Estimated by a model fitted to DFT

[estimated r2SCAN+rVV10] Pm-3m TiRe(111) on R-3m B13C2(0001): work of separation = 5.89 J/m²
[estimated r2SCAN+rVV10] F-43m BN(110) on Fm-3m RbCl(100): work of separation = 0.29 J/m²
[estimated r2SCAN+rVV10] film of tetragonal Ga2Te5(100) on rhombohedral InSe(0001): work of separation = 0.19 J/m²
[estimated r2SCAN+rVV10] Fm-3m Au(100) on P63mc MoN(11-20): work of separation = 2.65 J/m²
[estimated r2SCAN+rVV10] Al(111) on ZnGa2O4(001) (spinel structure) (remark: this method failed a lab check: a work of adhesion's change between two substrates): work of separation = 1.25 J/m²
[estimated r2SCAN+rVV10] film of cubic CdSe(111)A on hexagonal CaAgAs(10-10): work of separation = 1.15 J/m²
[estimated r2SCAN+rVV10] film of cubic MgSe(100) on orthorhombic Bi2S3(100): work of separation = 0.44 J/m²
[estimated r2SCAN+rVV10] film of orthorhombic Cs2S3(110) on tetragonal CsN3(100): work of separation = 0.31 J/m²
[estimated r2SCAN+rVV10] P63/mmc Ti(0001) on Fm-3m K2SiF6(111) (remark: this method failed a lab check: work of separation): work of separation = 0.44 J/m²
[estimated r2SCAN+rVV10] film of trigonal Sm2O2Se(01-11) on tetragonal Rb2HgO2(101): work of separation = 0.43 J/m²
[estimated r2SCAN+rVV10] film of tetragonal TiAl3(001) on cubic Co2MnSi(110): work of separation = 4.06 J/m²
[estimated r2SCAN+rVV10] I4/mmm In(110) on I4/mmm WSi2(101): work of separation = 1.59 J/m²
[estimated r2SCAN+rVV10] film of chalcopyrite CaGeN2(110) on rhombohedral Sb2Te3(0001): work of separation = 0.39 J/m²
[estimated r2SCAN+rVV10] film of SnSe(010) (Cmcm) on scheelite-type ZrGeO4(001): work of separation = 0.35 J/m²
[estimated r2SCAN+rVV10] film of hexagonal Si3N4(10-10) on cubic NaCl(110): work of separation = 0.76 J/m²
[estimated r2SCAN+rVV10] film of hexagonal C(0001) on hexagonal NbN(10-10): work of separation = 0.47 J/m²
[estimated r2SCAN+rVV10] film of cubic BP(110) on orthorhombic LaGaO3(100): work of separation = 2 J/m²
[estimated r2SCAN+rVV10] film of tetragonal AlInAs2(112) [zincblende (110)] on cubic AlAs(100): work of separation = 1.18 J/m²
[estimated r2SCAN+rVV10] Pm-3m YZn(100) on P213 PdGa(111): work of separation = 3.59 J/m²
[estimated r2SCAN+rVV10] Fm-3m Co2MnAl(110) on Fd-3m SrPd2(100): work of separation = 2.8 J/m²
[estimated r2SCAN+rVV10] Os(0001) on top of LaPO4(010) (remark: this method failed a lab check: a work of adhesion's change between two substrates): work of separation = 0.65 J/m²
[estimated r2SCAN+rVV10] film of L12 VRh3(100) on orthorhombic CoGe2(201): work of separation = 4.25 J/m²
[estimated r2SCAN+rVV10] I41md TaP(001) on I4/mmm K2MgH4(001) (remark: this method failed a lab check: work of separation): work of separation = 0.97 J/m²
[estimated r2SCAN+rVV10] film of orthorhombic Mo2C(111) on rhombohedral LiPb(10-11): work of separation = 2.44 J/m²
[estimated r2SCAN+rVV10] Ba(110) on LaGaO3(120) (orthorhombic perovskite structure) (remark: this method failed a lab check: a work of adhesion's change between two substrates): work of separation = 1.59 J/m²
[estimated r2SCAN+rVV10] film of tetragonal AuI(001) on cubic Tl2PtCl6(100): work of separation = 0.17 J/m²
[estimated r2SCAN+rVV10] CoAl(110) on top of Zr-terminated CaZrO3(010) (remark: this method failed a lab check: a work of adhesion's change between two substrates): work of separation = 1.44 J/m²
[estimated r2SCAN+rVV10] film of fcc Al(110) on tetragonal ZnSiAs2(101) (remark: this method failed a lab check: work of separation): work of separation = 0.88 J/m²
[estimated r2SCAN+rVV10] film of monoclinic Ir4Si5(001) on hexagonal InN(10-10) (remark: this method failed a lab check: work of separation): work of separation = 3.53 J/m²
[estimated r2SCAN+rVV10] film of cubic HfRu(110) on perovskite GdScO3(001) (remark: this method failed a lab check: work of separation): work of separation = 2.81 J/m²
[estimated r2SCAN+rVV10] Pnma IrSi(010) on Pm-3m SrTl(110): work of separation = 2.29 J/m²
[estimated r2SCAN+rVV10] Pm-3m TmTl(100) on Fm-3m ThP(100): work of separation = 1.88 J/m²